Machine-learning estimates, not calculations

[surrogate r2SCAN+rVV10] WSe2(0001)/LaBO3(011) interface: separation work = 0.41 J m⁻²
[surrogate r2SCAN+rVV10] Cu3Au(111)/Sr-terminated cubic perovskite-type SrVO3(001) stack (remark: this method has passed no lab check, and failed one on pairs that react): ideal work of separation (W_sep) = 1.09 J m⁻²
[surrogate r2SCAN+rVV10] TiN(001)/TiO2-terminated cubic perovskite-type BaTiO3(001) stack (remark: this method failed a lab check: a work of adhesion's change between two substrates): ideal work of separation (W_sep) = 1.8 J m⁻²
[surrogate r2SCAN+rVV10] K(100)/Ba2Nb5O9(001) interface: separation work = 1.04 J m⁻²
[surrogate r2SCAN+rVV10] Im-3m Mo(100) on Immm Rb2PtS2(011) (remark: this method failed a lab check: work of separation): separation work = 1.2 J m⁻²
[surrogate r2SCAN+rVV10] I41/amd TiO2(112) on R-3c Ga2O3(10-11): separation work = 1.2 J m⁻²
[surrogate r2SCAN+rVV10] Bi2TeO5(100)/Cu2ZnSnSe4(001) interface: separation work = 0.55 J m⁻²
[surrogate r2SCAN+rVV10] TiO2(112) (I41/amd)/GdTaO4(001) interface: separation work = 2.03 J m⁻²
[surrogate r2SCAN+rVV10] NbIr3(111)/La2Pd2O5(110) interface (remark: this method failed a lab check: work of separation): separation work = 2.07 J m⁻²
[surrogate r2SCAN+rVV10] La2GeI2(0001)/NaLuS2(10-14) interface: separation work = 0.26 J m⁻²
[surrogate r2SCAN+rVV10] CaAg(010)/Ti5Te4(110) interface: separation work = 0.9 J m⁻²
[surrogate r2SCAN+rVV10] bcc W(111)/tetragonal YSi2(001) interface: separation work = 4.27 J m⁻²
[surrogate r2SCAN+rVV10] PrCd(111)/MnPt(101) interface: separation work = 2.8 J m⁻²
[surrogate r2SCAN+rVV10] Ir(111)/Ge(111) interface (remark: this method failed a lab check: work of separation): separation work = 3.04 J m⁻²
[surrogate r2SCAN+rVV10] FeNi3(110)/LuN(100) interface (remark: this method failed a lab check: work of separation): separation work = 2.98 J m⁻²
[surrogate r2SCAN+rVV10] P63/mmc NiAs(10-10) on I-42d CuGaS2(110) (remark: this method failed a lab check: work of separation): separation work = 1.18 J m⁻²
[surrogate r2SCAN+rVV10] VB(010)/CrB4(100) interface: separation work = 6.13 J m⁻²
[surrogate r2SCAN+rVV10] ScB12(110)/Au(111) interface: separation work = 2.71 J m⁻²
[surrogate r2SCAN+rVV10] BaMoO3(100)/cubic CuI(100) interface (remark: this method failed a lab check: work of separation): separation work = 0.78 J m⁻²
[surrogate r2SCAN+rVV10] CuAu(101)/CrB-type NbB(010) stack (remark: this method has passed no lab check, and failed one on pairs that react): ideal work of separation (W_sep) = 3.51 J m⁻²
[surrogate r2SCAN+rVV10] PtSi(101)/P(010) interface (remark: this method failed a lab check: work of separation): separation work = 1 J m⁻²
[surrogate r2SCAN+rVV10] PtCoO2(0001)/CuAl(10-1) interface: separation work = 5.53 J m⁻²
[surrogate r2SCAN+rVV10] La(001)/ilmenite-type ZnTiO3(0001) stack (remark: this method failed a lab check: a work of adhesion's change between two substrates): ideal work of separation (W_sep) = 2.24 J m⁻²
[surrogate r2SCAN+rVV10] V3Si(111)/InVO4(010) interface (remark: this method failed a lab check: work of separation): separation work = 2.68 J m⁻²